Estimated by a model fitted to DFT

* Fm-3m KF (100) on a Pnma InSbS3 (001) substrate: ML-estimated r²SCAN+rVV10 work of separation 0.2 J/m^2
* Im-3m Na(100) on I4/mcm Fe2B(101): ML-estimated r²SCAN+rVV10 work of separation 1.2 J/m^2
* P4/mmm SrNb4O6 (001) on a P6/mmm VB2 (10-12) substrate: ML-estimated r²SCAN+rVV10 work of separation 2.8 J/m^2
* Fddd TiSi2 (001) on a P3121 IrGe4 (0001) substrate: ML-estimated r²SCAN+rVV10 work of separation 2.8 J/m^2
* I4/mcm Mo5Si3 (110) on a Fm-3m Co2FeAl (110) substrate: ML-estimated r²SCAN+rVV10 work of separation 4.1 J/m^2
* Imm2 SrSi6N8 (100) on a Pnma Ca2Ge (100) substrate: ML-estimated r²SCAN+rVV10 work of separation 2 J/m^2
* Pnma NiSi (001) on an I4/mmm MoSi2 (001) substrate: ML-estimated r²SCAN+rVV10 work of separation 2.9 J/m^2
* Im-3m Nb (111) on a P-62m TaN (10-10) substrate: ML-estimated r²SCAN+rVV10 work of separation 4.9 J/m^2
* P42/mnm RuO2 (110) on a P21/m MoTe2 (001) substrate: ML-estimated r²SCAN+rVV10 work of separation 0.7 J/m^2
* F-43m TiPtGe (110) on a Fm-3m LiH (100) substrate: ML-estimated r²SCAN+rVV10 work of separation 1.2 J/m^2
* Pnma GeS (100) on a F-43m ZrCoBi (110) substrate: ML-estimated r²SCAN+rVV10 work of separation 1.3 J/m^2
* P6/mmm YCu5 (10-10) on a Pm-3m ZrIr3 (100) substrate: ML-estimated r²SCAN+rVV10 work of separation 4.6 J/m^2
* Pnma TiSi (110) on a Pm-3m LaSn3 (100) substrate: ML-estimated r²SCAN+rVV10 work of separation 1.9 J/m^2
* Pm-3m RuAl(110) on P4/mmm CuAu(110): ML-estimated r²SCAN+rVV10 work of separation 3.4 J/m^2
* Immm Na2PtO2(010) on Pm-3m RbHgF3(110): ML-estimated r²SCAN+rVV10 work of separation 1.3 J/m^2
* Cmcm BaZnOS (110) on a P-3m1 CaMg2N2 (0001) substrate: ML-estimated r²SCAN+rVV10 work of separation 1.5 J/m^2
* P63/mmc Zr3Al3C5 (0001) on a Pm-3m BaMoO3 (111) substrate: ML-estimated r²SCAN+rVV10 work of separation 2.8 J/m^2
* Fm-3m TaC(100) on Pm-3m NbRh3(110): ML-estimated r²SCAN+rVV10 work of separation 3.4 J/m^2
* Pbam Ru5Si3 (110) on a Fm-3m Al (110) substrate: ML-estimated r²SCAN+rVV10 work of separation 4.4 J/m^2
* Pa-3 PdAs2(100) on Fm-3m Ir(100): ML-estimated r²SCAN+rVV10 work of separation 3.5 J/m^2
* Fm-3m CrN (100) on a P3121 BaZnO2 (01-12) substrate: ML-estimated r²SCAN+rVV10 work of separation 1.4 J/m^2
* P63/mmc Co(10-11) on Pnma ZrGe(110): ML-estimated r²SCAN+rVV10 work of separation 3 J/m^2
* Cmcm BaZnOS (110) on a P-3m1 Pd3P2S8 (0001) substrate: ML-estimated r²SCAN+rVV10 work of separation 0.3 J/m^2
* Pnnm CuSe2(010) on P4/mmm TiAl(001): ML-estimated r²SCAN+rVV10 work of separation 4.3 J/m^2